{"formula": "hafnium titanate", "sg": "I41/a", "xc": "ML-r2SCAN", "effective hole mass parallel to the ab plane [m_0]": 1.87}
{"formula": "CsAgBrCl", "sg": "P4/nmm", "xc": "ML-r²SCAN+rVV10", "effective hole mass parallel to the ab plane [m_0]": 1.11}
{"formula": "PuZr4Cu2O13", "sg": "R-3m", "xc": "ML-r2SCAN", "effective hole mass parallel to the ab plane [m_0]": 5.0}
{"formula": "Li2UNpN4", "sg": "I-4m2", "xc": "ML-r2SCAN", "effective hole mass parallel to the ab plane [m_0]": 2.69}
{"formula": "TlBiCaCl6", "sg": "P312", "xc": "ML-r²SCAN+rVV10", "effective hole mass parallel to the ab plane [m_0]": 1.29}
{"formula": "Ga3CrO6", "sg": "R-3", "xc": "ML-r²SCAN+U", "effective hole mass parallel to the ab plane [m_0]": 7.0}
{"formula": "Ca3GeBr8", "sg": "R-3m", "xc": "ML-r²SCAN+rVV10", "effective hole mass parallel to the ab plane [m_0]": 2.15}
{"formula": "Ba4GeP4", "sg": "P42/nmc", "xc": "ML-r²SCAN+rVV10", "effective hole mass parallel to the ab plane [m_0]": 0.87}